Surrogate-model predictions

Sb(0001) on MgF2(100) (rutile structure) / surrogate r2SCAN+rVV10 (remark: this method failed a lab check: a work of adhesion's change between two substrates) / work of separation (WoS): 0.21 J/m2
P-3m1 Sc2C(01-11) on Fm-3m Ag(111) / surrogate r2SCAN+rVV10 / work of interfacial separation: 1.91 J/m2
F-43m ZnSe(111)A on P63/mmc InSe(0001) / surrogate r2SCAN+rVV10 / work of interfacial separation: 0.33 J/m2
hexagonal Na3Sb(10-10) on a 6H SiC(0001)B substrate / surrogate r2SCAN+rVV10 / work of interfacial separation: 1.47 J/m2
P63/mmc BaAgSb(0001) on Fd-3m Ge(111) / surrogate r2SCAN+rVV10 / work of interfacial separation: 0.91 J/m2
body-centered cubic Ta(100) on an orthorhombic AlGaN2(110) [wurtzite (10-10)] substrate / surrogate r2SCAN+rVV10 (remark: this method failed a lab check: work of separation) / work of interfacial separation: 2.99 J/m2
tetragonal Cu2ZnSiTe4(001) on a cubic AlAs(110) substrate / surrogate r2SCAN+rVV10 / work of interfacial separation: 0.53 J/m2
face-centered cubic Pt(111) on a Co2Si-type Ni2Ge(001) substrate / surrogate r2SCAN+rVV10 / work of interfacial separation: 4.15 J/m2
tetragonal FeNi(001) on a tetragonal CuAl2(110) substrate / surrogate r2SCAN+rVV10 / work of interfacial separation: 3.36 J/m2
Al(111)/Ti-terminated 211 MAX-type Ti2AlC(0001) / surrogate r2SCAN+rVV10 (remark: this method has passed no lab check, and failed one on pairs that react) / work of separation (WoS): 3.74 J/m2
orthorhombic InOF(101) on an orthorhombic LaInO3(001) substrate / surrogate r2SCAN+rVV10 / work of interfacial separation: 1.92 J/m2
cubic Ca3SnO(100) on a β-Li3Sb(100) substrate / surrogate r2SCAN+rVV10 / work of interfacial separation: 1.62 J/m2
cubic TmAu(100) on a tetragonal WB(001) substrate / surrogate r2SCAN+rVV10 / work of interfacial separation: 3.56 J/m2
Pb(111)/zircon-type HfSiO4(101) / surrogate r2SCAN+rVV10 (remark: this method failed a lab check: a work of adhesion's change between two substrates) / work of separation (WoS): 0.71 J/m2
orthorhombic RuP2(101) on a cubic PtP2(100) substrate / surrogate r2SCAN+rVV10 / work of interfacial separation: 3.42 J/m2
spinel ZnCr2O4(100) on a tetragonal Ba2CaWO6(110) substrate / surrogate r2SCAN+rVV10 / work of interfacial separation: 2.18 J/m2
SnSe(100) [Pnma] on a rhombohedral InF3(01-12) substrate / surrogate r2SCAN+rVV10 / work of interfacial separation: 0.27 J/m2
Cu(001)/Sc-terminated aluminium diboride-type ScB2(11−21) / surrogate r2SCAN+rVV10 (remark: this method has passed no lab check, and failed one on pairs that react) / work of separation (WoS): 2.98 J/m2
L12 Ni3Si(100) on a cubic NaBr(100) substrate / surrogate r2SCAN+rVV10 (remark: this method failed a lab check: work of separation) / work of interfacial separation: 0.63 J/m2
P63/mmc Tb(10-11) on Pm-3m TmIn3(110) / surrogate r2SCAN+rVV10 / work of interfacial separation: 2.52 J/m2
orthorhombic Si2N2O(110) on a trigonal BeF2(10-10) substrate / surrogate r2SCAN+rVV10 / work of interfacial separation: 2.69 J/m2
orthorhombic FeAl3Si2(001) on a tetragonal FeGa3(101) substrate / surrogate r2SCAN+rVV10 (remark: this method failed a lab check: work of separation) / work of interfacial separation: 2.76 J/m2
orthorhombic TcP3(100) on a 6H SiC(10-10) substrate / surrogate r2SCAN+rVV10 / work of interfacial separation: 3.83 J/m2
orthorhombic Nb2B3(010) on a monoclinic Ni5Ge3(100) substrate / surrogate r2SCAN+rVV10 / work of interfacial separation: 4.69 J/m2
cubic HfW2(100) on a tetragonal Sr3Ti2O7(001) substrate / surrogate r2SCAN+rVV10 (remark: this method failed a lab check: work of separation) / work of interfacial separation: 2.09 J/m2
Im-3m W(110) on P42/mnm MgF2(101) / surrogate r2SCAN+rVV10 (remark: this method failed a lab check: work of separation) / work of interfacial separation: 0.79 J/m2
Fm-3m Yb(100) on P4/nmm LaOF(001) / surrogate r2SCAN+rVV10 (remark: this method failed a lab check: work of separation) / work of interfacial separation: 1.18 J/m2
Fm-3m Al(111) on Fm-3m Rh2P(111) / surrogate r2SCAN+rVV10 / work of interfacial separation: 3.05 J/m2
hexagonal TiSe(10-10) on a CsCl-type HoRh(111) substrate / surrogate r2SCAN+rVV10 / work of interfacial separation: 2.36 J/m2
cubic Cu3NbSe4(110) on a tetragonal AlGaAs2(112) [zincblende (110)] substrate / surrogate r2SCAN+rVV10 / work of interfacial separation: 0.86 J/m2
Pb(111)/fluorite-type PbF2(111) / surrogate r2SCAN+rVV10 (remark: this method failed a lab check: a work of adhesion's change between two substrates) / work of separation (WoS): 0.41 J/m2
cubic GaAs(111)A on an orthorhombic SnS(100) substrate / surrogate r2SCAN+rVV10 / work of interfacial separation: 0.43 J/m2